Estimated by a model fitted to DFT

bct indium (110)/tetragonal yttrium disilicide (103) by ML-r2SCAN+rVV10 → work of separation W_sep 1.1 J/m²